GdGeAsO6 (space group C2/m) | ML-r2SCAN meta-GGA | enthalpy of formation -2.3 eV atom⁻¹
Au2Pd4Hf(0 0 1) slab (space group P21) | ML-r2SCAN meta-GGA | ΔE_H* (r2SCAN) -0.3 eV
Ag (space group Fm-3m), dilute solid solution of rhodium | ML-r2SCAN meta-GGA | impurity solution energy relative to its pure element 0.8 eV
Rb2TeCl6 (111) [Fm-3m]/W (111) [Im-3m] | ML-r2SCAN+rVV10 (remark: this method failed a lab check) | interfacial work of separation 1.3 J/m2
TaS4I (space group P-1), Sn on I's site | ML-r2SCAN+rVV10 with HSE06 band edges (remark: further charges may be stable) | acceptor ionization energy (0/1−) 0.8 eV
Cu4GeP8 (space group I41/a) | ML-r2SCAN meta-GGA | predicted E_gap 1.2 eV
junction between β-(Al0.25Ga0.75)2O3 and β-Al0.75In0.25GaO3 (substrate: β-AlIn0.25Ga0.75O3(001)) | an ML model of a dielectric-dependent hybrid+SOC (remark: this method failed a lab check) | barrier height for holes going from β-Al0.5Ga1.5O3 to β-Al0.75In0.25GaO3 0.0 eV
Tc4WTaTi2 (space group R3) | ML-r2SCAN meta-GGA | enthalpy of formation -0.5 eV atom⁻¹
SnAlSbO6 (space group Cmmm) | ML-r2SCAN, quasi-harmonic to first order | mean linear thermal expansion coefficient at room temperature from r2SCAN 4 ×10⁻⁶ K⁻¹
Al2SbF8 (space group C2/m) | ML-r2SCAN+U | enthalpy of formation -3.2 eV atom⁻¹
monolayer ZrS2/Ti3C2Cl2 | ML-r2SCAN+rVV10 | ideal work of separation (unrelaxed) 0.2 J/m2
TbMnO3 (space group Pnma) | ML-HSE06 with spin-orbit coupling where it matters, over all directions | conduction-band effective mass 1.2 mₑ
SrBa4O4 (space group I4/m) | ML-r2SCAN meta-GGA | ħω_p 2.1 eV
In3ScSr2O8 (space group R3m) | ML-r2SCAN meta-GGA | total (electronic + ionic) dielectric constant 11
Al5CuY(1 1 2) slab (space group P4/mmm) | an ML model of the study of adsorption in HSE06+D4 (starting from r2SCAN's structures) | ΔE_ads of S (HSE06-D4) -2.3 eV
VThN2(1 0 1) slab (space group Pnma) | ML-r2SCAN meta-GGA | work function 2.5 eV